Values estimated by a neural network for possibly hypothetical materials.

We ran ML-GGA-PBEsol on WSiC2 (P63/mmc) and found that its B_0 is 316 GPa.
When painite (CaAl9ZrO18B) is calculated with ML-r²SCAN, the direction-averaged phonon thermal conductivity of the isotopically pure crystal at 300 K from the Boltzmann transport equation with r2SCAN is 6.6 W/mK.
We ran ML-r2SCAN with hybrid band edges on a SiGe channel with an a-N2Be2O7 dielectric (remark: a learned potential made the glass; this method failed a lab check) and found that its conduction band offset (CBO, barrier for electrons) is 2.27 eV.
We ran ML-r2SCAN with HSE06 band edges on the hydrogen interstitial (H_i) in copper zinc germanium selenide (#121) (remark: further charges may be stable) and found that its transition level ε(+1/0) measured from the VBM is 0.76 eV.
When a CaAl2/InGaP2(001) stack is calculated with ML-r²SCAN, the interface energy is -0.39 J/m^2.
We ran ML-r2SCAN+rVV10 with HSE06 band edges on a nitrogen atom occupying an oxygen lattice site (N_O) in Bi5La3O8I4Cl4 (#25) (remark: further charges may be stable) and found that its transition level ε(0/−1) measured from the VBM is 0.40 eV.
We ran ML-r2SCAN+rVV10 on amorphous Ge48Si24Te20Sb8 (remark: a learned potential made the glass) and found that its modulus of elasticity in tension is 57 GPa.
When the Ag0.5K0.5NbO3/LaSc0.75Al0.25O3 heterojunction, pseudomorphic on Ba0.5Pb0.5HfO3(001) is calculated with an ML model of a dielectric-dependent hybrid + SOC (remark: this method failed a lab check), the valence band discontinuity ΔE_v (positive if higher in K0.5Ag0.5NbO3) is 0.49 eV.